Machine-learning estimates, not calculations

Within ML-predicted HSE, the Lu-Cr pair (Lu<sub>Zr</sub>–Cr<sub>i</sub>) in baddeleyite (ZrO<sub>2</sub>) is found to have a pairing energy (> 0 is attractive) for Lu<sub>Zr</sub>′ + Cr<sub>i</sub><sup>•••</sup> ⇌ (Lu<sub>Zr</sub>-Cr<sub>i</sub>)<sup>••</sup> of 0.84 eV.
Within estimated r²SCAN, Pd hopping between interstitial positions in ZrSiO<sub>4</sub> (I4<sub>1</sub>/amd, no. 141) (zircon-type, charge state 0) is found to have a migration barrier of 0.14 eV.
The C-Cl pair (CN–ClN) in BN (F-43m, no. 216) was studied in surrogate HSE (remark: shallow levels aren't counted), where its (+/-) defect level above the top of the valence band equals 5.57 eV.
Sb on Si's site next to interstitial Mn in diamond cubic Si (Fd-3m) was studied in ML-predicted HSE, where its pairing energy (> 0 is attractive) for Sb<sub>Si</sub><sup>•</sup> + Mn<sub>i</sub><sup>•</sup> ⇌ (Sb<sub>Si</sub>-Mn<sub>i</sub>)<sup>••</sup> equals -0.22 eV.
Within ML-estimated HSE, Al on Ge's site next to Te on Ge's site in diamond-cubic Ge (Fd-3m) is found to have a pairing energy (> 0 is attractive) for Al<sub>Ge</sub>′ + Te<sub>Ge</sub><sup>••</sup> ⇌ (Al<sub>Ge</sub>-Te<sub>Ge</sub>)<sup>•</sup> of 0.84 eV.
Within estimated HSE, the Fe-Fe pair (FeGa–FeGa) in β-Ga<sub>2</sub>O<sub>3</sub> is found to have a pairing energy (> 0 is attractive) for Fe<sub>Ga</sub><sup>×</sup> + Fe<sub>Ga</sub><sup>×</sup> ⇌ (Fe<sub>Ga</sub>-Fe<sub>Ga</sub>)<sup>×</sup> of 0.1 eV.
Within ML-HSE, the Br-vacancy pair (BrO–VSn) in tetragonal SnO is found to have a pairing energy (> 0 is attractive) for p-type limit, E<sub>F</sub> = E<sub>v</sub> of 1.66 eV.
Vacancy-mediated Sr diffusion on the Ga sublattice in GaN (P6<sub>3</sub>mc, no. 186) (wurtzite, charge state -4) was studied in ML-predicted HSE, where its migration barrier equals 2.64 eV.
Within ML-estimated HSE, P on Si's site next to interstitial Na in α-quartz SiO2 (P3221) (remark: shallow levels aren't counted) is found to have a (2+/0) defect level above the top of the valence band of 4.39 eV.
The C-P pair (CTe–PZn) in ZnTe (F-43m, no. 216) was studied in estimated HSE, where its pairing energy (> 0 is attractive) for C<sub>Te</sub>′′ + P<sub>Zn</sub>′ ⇌ (C<sub>Te</sub>-P<sub>Zn</sub>)′′′ equals -0.36 eV.
The Ga-Zn pair (GaSi–ZnGe) in zinc blende SiGe (compositionally ordered alloy) was studied in ML-HSE, where its pairing energy (> 0 is attractive) for p-type limit, E<sub>F</sub> = E<sub>v</sub> equals -0.17 eV.
The Hf-In pair (HfCd–InCd) in sphalerite-type CdTe was studied in ML-predicted HSE, where its pairing energy (> 0 is attractive) for Hf<sub>Cd</sub><sup>×</sup> + In<sub>Cd</sub><sup>•</sup> ⇌ (Hf<sub>Cd</sub>-In<sub>Cd</sub>)<sup>•</sup> equals 0.09 eV.
The Ni-Sn pair (NiAl–SnAl) in wurtzite AlN (P6<sub>3</sub>mc, no. 186) was studied in surrogate HSE, where its pairing energy (> 0 is attractive) for Ni<sub>Al</sub>′ + Sn<sub>Al</sub><sup>•</sup> ⇌ (Ni<sub>Al</sub>-Sn<sub>Al</sub>)<sup>×</sup> equals 0.54 eV.
Within ML-predicted HSE, Al on In's site next to Li on In's site in bixbyite In2O3 (Ia-3) (remark: shallow levels aren't counted) is found to have a (-/2-) defect level above the top of the valence band of 1.48 eV.
The Lu-Co pair (Lu<sub>Hf</sub>–Co<sub>i</sub>) in polar orthorhombic HfO<sub>2</sub> (Pca2<sub>1</sub>, no. 29) was studied in ML-HSE (remark: shallow levels aren't counted), where its (-/2-) defect level above the top of the valence band equals 5.2 eV.
Within ML-HSE, the S-K pair (S<sub>P</sub>–K<sub>i</sub>) in cubic InP (F-43m, no. 216) is found to have a pairing energy (> 0 is attractive) for p-type limit, E<sub>F</sub> = E<sub>v</sub> of -0.39 eV.
Br on O's site next to N on O's site in MgO (Fm-3m) was studied in estimated HSE, where its pairing energy (> 0 is attractive) for Br<sub>O</sub><sup>•</sup> + N<sub>O</sub>′ ⇌ (Br<sub>O</sub>-N<sub>O</sub>)<sup>×</sup> equals 0.54 eV.
Pt hopping between interstitial positions in ZnSe (F-43m, no. 216) (zinc-blende, charge state 0) was studied in ML-r²SCAN, where its migration barrier equals 0.66 eV.
Within surrogate HSE, the C-H pair (C<sub>As</sub>–H<sub>i</sub>) in zinc blende GaAs (F-43m, no. 216) is found to have a pairing energy (> 0 is attractive) for neutral defects of 2.71 eV.
Within ML-predicted HSE, the C-Ta pair (CZr–TaHf) in ZrHfO<sub>4</sub> (Pc, no. 7) (compositionally ordered alloy) (remark: shallow levels aren't counted) is found to have a (2+/+) defect level above the top of the valence band of 0.82 eV.
Within ML-estimated HSE, the Be-vacancy pair (BeAl–VAl) in alpha-Al<sub>2</sub>O<sub>3</sub> (remark: shallow levels aren't counted) is found to have a (2+/+) defect level above the top of the valence band of 0.7 eV.
Within surrogate HSE, the C-Fe pair (C<sub>O</sub>–Fe<sub>i</sub>) in rutile SnO<sub>2</sub> (remark: shallow levels aren't counted) is found to have a (2+/+) defect level above the top of the valence band of 1.98 eV.
Vacancy-mediated N diffusion on the Si sublattice in SiC (P6<sub>3</sub>mc, no. 186) (4H, charge state 0) was studied in estimated r²SCAN, where its migration barrier equals 6.6 eV.
H migration by the interstitial mechanism in NiSi (Pnma) (orthorhombic) was studied in ML-predicted r²SCAN, where its migration barrier equals 0.51 eV.
As migration by the vacancy mechanism in CaF2 (Fm-3m) (fluorite-type, on F's site, paired with a vacancy of F, charge -1) was studied in ML-r²SCAN, where its migration barrier equals 2.14 eV.
The vacancy-Li pair (Va<sub>Ge</sub>–Li<sub>i</sub>) in hexagonal GeO<sub>2</sub> was studied in estimated HSE, where its pairing energy (> 0 is attractive) for neutral defects equals 4 eV.
Within surrogate HSE, Sn on Ti's site next to interstitial N in rutile TiO2 (P42/mnm) (remark: shallow levels aren't counted) is found to have a (4+/3+) defect level above the top of the valence band of 0.4 eV.
Within ML-estimated HSE, the Li-Te pair (LiGa–TeP) in 3C-GaP (remark: shallow levels aren't counted) is found to have a (0/-) defect level above the top of the valence band of 0.26 eV.
Within surrogate r²SCAN, Ta migration by the interstitial mechanism in Sc2O3 (Ia-3) (bixbyite, charge +5) is found to have a migration barrier of 2.54 eV.
Within ML-predicted HSE, B hopping between interstitial positions in Si<sub>3</sub>N<sub>4</sub> (P6<sub>3</sub>/m, no. 176) (β-phase, charge state +3) is found to have a migration barrier of 0.66 eV.
Within ML-estimated HSE, the Cl-Ni pair (Cl<sub>S</sub>–Ni<sub>i</sub>) in zinc blende ZnS (remark: shallow levels aren't counted) is found to have a (3+/2+) defect level above the top of the valence band of 0.18 eV.
Within ML-estimated r²SCAN, vacancy-mediated Re diffusion on the W sublattice in W (Im-3m, no. 229) (bcc) is found to have a migration barrier of 2.04 eV.